Estimates, from a fitted model

For Dy<sub>4</sub>Zn<sub>4</sub>Sn<sub>2</sub>GeS<sub>16</sub>, the room-temperature ML-estimated E_g is 2.48 eV.
For Rb3Ga3Ge7Se20, the room-temperature ML-estimated E_g is 2.37 eV.
For Na<sub>1.98</sub>K<sub>0.02</sub>S, the room-temperature ML-estimated E_g is 2.64 eV.
For LaSe0.13S1.87, the room-temperature ML-estimated E_g is 2.28 eV.
For KCaN, the room-temperature ML-estimated E_g is 0.64 eV.
For Ta0.25Nb0.75Br3O, the room-temperature ML-estimated E_g is 2.18 eV.
For Na<sub>2</sub>SrGe<sub>0.95</sub>Sb<sub>0.05</sub>S<sub>4</sub>, the room-temperature ML-estimated E_g is 3.53 eV.
For AgSnRhSe<sub>4</sub>, the room-temperature ML-estimated E_g is 0.87 eV.
For BaZr<sub>0.97</sub>Hf<sub>0.03</sub>N<sub>2</sub>, the room-temperature ML-estimated E_g is 1.77 eV.
For PH2C6F3, the room-temperature ML-estimated E_g is 3.18 eV.
For SmCuSc<sub>5</sub>O<sub>10</sub>, the room-temperature ML-estimated E_g is 2.69 eV.
For SrGe<sub>2</sub>As<sub>2</sub>, the room-temperature ML-estimated E_g is 0.75 eV.